Neural-network predictions for materials that may not exist (not first-principles results):

Task: estimate the ML-r2SCAN result for CdZnGa4S8 (space group #81) (evaluated at temperature T = 300 K).
Answer: κ_lat without phonon-isotope scattering 8.1 W/m·K

Task: estimate the ML-r2SCAN result for zinc indium sulfide (ZnIn2S4) (space group #121) (evaluated at temperature T = 300 K).
Answer: κ_lat without phonon-isotope scattering 9.8 W/m·K